formula  theory  remark  electron Schottky barrier [eV]
P4/mmm TiAlN2(001) [rock salt (100)] on Pmn21 Cu3AsS4(010)  ML-r²SCAN+rVV10 with HSE06 band edges  this method failed a lab check  0.52
NiMnSb (110) on a Ca₂Ge (100) substrate  ML-r²SCAN+rVV10 with HSE06 band edges  this method failed a lab check  0.50